# Neural-network predictions for materials that may not exist

compound, space group, system, functional, remark, result
PrMgNi4H4, Pmn21, -, ML-r2SCAN+rVV10, 4f levels left out, predicted band gap 0.00 eV
KNa7In4Ga4Te16, Pca21, -, ML-HSEsol, without LO-TO splitting, highest zone-center phonon frequency 240 cm⁻¹
ZnS, No. 160, Zn-site vanadium, ML-DD-RSH-CAM, further charges may be stable, transition level above valence band (0/-1) 3.99 eV
Li3Mg2TaO6, No. 12, -, ML-DFT-HSE06, -, electronic permittivity 3.32
TlIn3Te4, No. 97, -, ML-DFT-r2SCAN, -, mean electron effective mass 0.267 electron masses
LaIr4As4, P42/n, (001) surface, ML-RPBE, -, adsorption energy of OH by RPBE -0.42 eV
Ca, No. 225, Co in dilute solid solution, ML-DFT-r2SCAN, -, heat of solution from its element 1.13 eV
GeSb, No. 12, -, ML-r2SCAN+rVV10, -, bulk modulus 29.9 GPa
Y2FeRh2Ir2B4, Fmmm, (001) surface, ML-RPBE, -, adsorption energy of O by RPBE -1.70 eV
V(SO4)F3(110) slab, No. 60, -, ML-DFT-r2SCAN, -, ionization potential 9.22 eV
VPd3/AlGaAs2 (001) interface, -, -, ML-DFT-r2SCAN, -, interface energy 0.27 J/m²
CoRhO3, No. 161, -, "ML-r2SCAN+rVV10, without spin-orbit coupling, over all directions", -, mean electron effective mass 2.8 electron masses
InAs3O6, No. 4, -, ML-DFT-r2SCAN, -, mean electron effective mass 1.53 electron masses
K9Rb6Nb5S20, No. 9, -, ML-r2SCAN+rVV10, without LO-TO splitting, highest zone-center phonon frequency 484 cm⁻¹
a-In26.7Zr15O34.4N23.9, -, -, ML-DFT-r2SCAN, a learned potential made the glass, static dielectric constant 23.0
ZrHf3Ir4, No. 123, -, ML-DFT-r2SCAN, -, shear modulus 60 GPa
CaSc3ZnRu, No. 13, -, ML-DFT-r2SCAN, -, shear modulus 25.9 GPa
EuHP4O12, No. 2, P antisite on the H site, ML-r2SCAN with HSE06 band edges, further charges may be stable, transition level above valence band (0/-1) 3.57 eV
a-Sn18.7Ga8.2Zn5.2In5.2O62.7, -, -, ML-DFT-r2SCAN, a learned potential made the glass, static dielectric constant 14.3
Mn3ZnCeWO9, No. 186, -, ML-r2SCANh, -, electronic permittivity 4.76
Cr(110) on LiTaO3(11−20) (lithium niobate structure), -, -, ML-r2SCAN+rVV10 with HSE06 band edges, -, electron barrier 0.98 eV
Tl2Ge2TeSe3(001) slab, No. 1, -, an ML model of the study of adsorption in HSE06+D4 (starting from r2SCAN's structures), -, adsorption energy of H by HSE06+D4 0.87 eV
Pm-3m BaMoO3(111) on Pnnm FeAs2(001), -, -, ML-r2SCAN+rVV10, this method failed a lab check, work of separation 2.80 J/m²
P63/mmc LiNbO2(0001) on Cmc21 Si2N2O(110), -, -, ML-r2SCAN+rVV10 with HSE06 band edges, -, valence offset (film less substrate) 3.17 eV